Surrogate-model predictions

Task: estimate the surrogate r2SCAN+rVV10 result for a film of LiCoO2(0001) on RbF(100).
Answer: work of separation 0.82 J m⁻²

Q: What does surrogate r2SCAN+rVV10 give for R32 Ni3Se2(11-20) on P-4m2 InGaP2(001) [zincblende (100)] (remark: this method failed a lab check: work of separation)?
A: The work of separation is 2.36 J m⁻².

Q: What does surrogate r2SCAN+rVV10 give for a film of CaS(100) on Li3NbO4(110)?
A: The work of separation is 0.82 J m⁻².

Q: What does surrogate r2SCAN+rVV10 give for Fd-3m MgCu2(111) on R-3m B(10-11) (remark: this method failed a lab check: work of separation)?
A: The work of separation is 3.87 J m⁻².

Q: What does surrogate r2SCAN+rVV10 give for P4/mmm CoPt(001) on I4/mcm Ta2B(001)?
A: The work of separation is 5.21 J m⁻².

Q: What does surrogate r2SCAN+rVV10 give for a film of Ir(111) on tetragonal YSi2(103)?
A: The work of separation is 3.89 J m⁻².

Task: estimate the surrogate r2SCAN+rVV10 result for a film of Ru2Si(010) on LaRu2(100).
Answer: work of separation 3.78 J m⁻²

Q: What does surrogate r2SCAN+rVV10 give for a film of Ru(10-11) on Nb3S4(10-10)?
A: The work of separation is 2.6 J m⁻².

Task: estimate the surrogate r2SCAN+rVV10 result for a film of Mo3Si(110) on tetragonal BaTiO3(100) (remark: this method failed a lab check: work of separation).
Answer: work of separation 2.71 J m⁻²

Q: What does surrogate r2SCAN+rVV10 give for a film of HfMo2(110) on RbO(001) (remark: this method failed a lab check: work of separation)?
A: The work of separation is 0.44 J m⁻².

Q: What does surrogate r2SCAN+rVV10 give for a film of Pt(110) on PbTi3O7(100) (remark: this method failed a lab check: work of separation)?
A: The work of separation is 1.06 J m⁻².

Task: estimate the surrogate r2SCAN+rVV10 result for a film of LaCd(100) on MnAs(10-10).
Answer: work of separation 2.2 J m⁻²

Q: What does surrogate r2SCAN+rVV10 give for TiAl(101) on TaN(11−20) (ε-TaN structure) (remark: this method has passed no lab check, and failed one on pairs that react)?
A: The work of separation is 3.06 J m⁻².

Q: What does surrogate r2SCAN+rVV10 give for a film of InAs(111)A on hexagonal CdSe(0001)B?
A: The work of separation is 1.51 J m⁻².

Q: What does surrogate r2SCAN+rVV10 give for P63/mmc Ru(0001) on Fd-3m Ti2C(111)?
A: The work of separation is 5.69 J m⁻².

Q: What does surrogate r2SCAN+rVV10 give for P63/mmc CuScO2(11-20) on I-42d ZnGeAs2(100)?
A: The work of separation is 0.82 J m⁻².

Q: What does surrogate r2SCAN+rVV10 give for a film of Bi3Se4(0001) on PtCoO2(0001)?
A: The work of separation is 3.15 J m⁻².

Q: What does surrogate r2SCAN+rVV10 give for a film of BaAu2P4(011) on Ca3SiO(110)?
A: The work of separation is 1.68 J m⁻².

Q: What does surrogate r2SCAN+rVV10 give for a film of In(001) on SnTe(111) (remark: this method failed a lab check: work of separation)?
A: The work of separation is 0.59 J m⁻².

Q: What does surrogate r2SCAN+rVV10 give for R-3m SrSn2As2(0001) on Fm-3m GeTe(111) (remark: this method failed a lab check: work of separation)?
A: The work of separation is 0.63 J m⁻².

Task: estimate the surrogate r2SCAN+rVV10 result for a film of Ti(0001) on Be(0001).
Answer: work of separation 4.09 J m⁻²

Q: What does surrogate r2SCAN+rVV10 give for a film of Co2FeAl(110) on WN(10-10)?
A: The work of separation is 2.52 J m⁻².

Q: What does surrogate r2SCAN+rVV10 give for a film of CdBr2(0001) [4H polytype] on RbLaSe2(0001)?
A: The work of separation is 0.17 J m⁻².

Task: estimate the surrogate r2SCAN+rVV10 result for a film of Co2FeAl(111) on ZrTe5(010).
Answer: work of separation 1.79 J m⁻²